Read every value below as a machine-learned estimate of what the stated method would give, not as a calculation or measurement. Some random noise has been added.

In this work, the relaxed work of adhesion for vanadium(110)/tellurium dioxide (101) with O at a dose of 2.3e14 cm^-2 between film and substrate (remark: not checked against measurements) at the ML-estimated r2SCAN meta-GGA level is about 4.1 J/m^2.
For the trapping energy (energy released when the neutral cluster binds one more neutral interstitial) of one Co atom in an interstitial position attached to the vacancy-dopant cluster As2V in Ge, ML-estimated HSE06 hybrid DFT yields 3.3 eV.
In the case of a vacancy whose nearest neighbours include two Se in diamond cubic Si with the Co_i defect attached (remark: all defects neutral), the stepwise interstitial binding energy from ML-estimated HSE06 hybrid DFT is 2.3 eV.
At the ML-estimated HSE06 hybrid DFT level, the binding energy (separated minus paired, all defects neutral) for ML molybdenum diselenide containing substitutional Si on the Se site and As at a site normally held by Se as nearest neighbours is 0.5 eV.
At the ML-estimated HSE06 hybrid DFT level, the pairing energy for neutral defects (energy cost of separating the pair) for a nearest-neighbor F_i–Ru_Zn pair in B4 ZnO is 3.36 eV.
We report the ML-estimated HSE06 hybrid DFT binding energy (positive if they attract) (between neutral defects) for substitutional Fe on the Be site next to the Nb interstitial in wurtzite beryllia as 3.7 eV.
Going by ML-estimated HSE06 hybrid DFT, the pair binding energy (neutral defects, isolated defects minus complex) for the chromium–niobium complex (Cr_i–Nb_Si) in diamond cubic Si should be 1.50 eV.
Result for interstitial Pd at the silicon(110) face beneath a layer of dinickel germanide (remark: an idealized interface), ML-estimated r2SCAN meta-GGA level, best-site segregation energy: -2.02 eV.
Q: What is the ML-estimated HSE06 hybrid DFT association energy (positive if bound) for neutral defects for the Au_Si-Hf_Si complex in elemental silicon? A: 0.9 eV.
We report the ML-estimated HSE06 hybrid DFT binding energy of the complex for neutral defects (> 0 is attractive) for a Mo–Ti defect pair (Mo_Zr–Tiᵢ) in baddeleyite (ZrO₂) as about 4.65 eV.
